ML estimates for materials that may not exist (not simulated directly):

Compound; Functional; Remark; Result
amorphous Sb92Sr8 oxynitride with 35% N; ML-HSE06; a learned potential made the glass; estimated electronic gap counting tail states 2.59 eV
glassy Ge14.8Al9.8W6.6Zr1.6O67.2; ML-r2SCAN with HSE06's shift; "a learned potential made the glass; this method failed a lab check"; estimated E_Tauc 4.57 eV
Gd3Si5/InAlAs2(110); ML-r2SCAN with HSE06 band edges; "this method failed a lab check; 4f levels left out"; electron injection barrier 0.39 eV
ZrNi2Si2/O-terminated diamond(111); ML-r2SCAN with HSE06 band edges; this method failed a lab check; electron injection barrier 3.00 eV